Machine-learning estimates, not calculations

With estimated r2SCAN+rVV10, we obtain for rutile IrO2(100) with a MAX-phase Zr2InN(0001) overlayer a work of separation of 6.2 J/m².